Crystal  Space group  Theory  Result
ZnIn2GeN4  P-42m  ML-r2SCAN  r2SCAN-calculated ε_inf 7.29
magnesium pyrophosphate  P21/c, #14  ML-r2SCAN  r2SCAN-calculated ε_inf 2.58
Sc2CoO4  Fd-3m, #227  ML-HSE06, on the structure from r2SCAN+U  ε∞ 4.01
hafnium germanate  Cmmm, #65  ML-r2SCAN  ε∞ 4.32
RhCuGeS4  Imma, #74  ML-r2SCAN  ε∞ 12.4
BaP  P21/c, #14  ML-r2SCAN  r2SCAN-calculated ε_inf 8.4
Y3SBr7  P3m1, #156  ML-r2SCAN and r2SCAN+rVV10  ε∞ 3.61
Sc2Ca7O10  P-1, #2  ML-r2SCAN  r2SCAN-calculated ε_inf 3.69
TaHf2ScO8  P1, #1  ML-HSE06  ε∞ 4.40
Al2ZnTe2Se2  P1, #1  ML-r2SCAN and r2SCAN+rVV10  ε∞ 6.62
Mg3HgSe4  I-42m, #121  ML-r2SCAN  r2SCAN-calculated ε_inf 5.27
IrSiO4  I-4, #82  ML-HSE06, on the structure from r2SCAN  high-frequency dielectric constant (HSE06) 3.29
NbS2F2  C2/m  ML-HSE06  ε∞ 4.19
SnCdBa2O5  Cmc21, #36  ML-HSE06  ε∞ 3.88
Y3O3Se  R-3, #148  ML-HSE06  ε∞ 6.05
zinc thiogallate  Imma, #74  ML-HSE06  ε∞ 6.52